Machine-learning estimates, not calculations

baddeleyite-type HfO2, yttrium on the hafnium site next to a Hf_i interstitial by ML-estimated HSE06 => pair binding energy for a Fermi level at the host's own trapped hole's level 0.86 eV
α-Al2O3, complex of the Fe_Al substitutional defect and one Nb atom in place of a host Al atom at nearest-neighbour separation by estimated HSE06 => fixed-charge binding energy (q = +3) -0.69 eV
diamond cubic Si (Fd-3m), P substituting for Si immediately neighbouring the Si_i defect by ML-HSE06 (remark: shallow levels aren't counted) => 0/-1 ionization level above the VBM 0.83 eV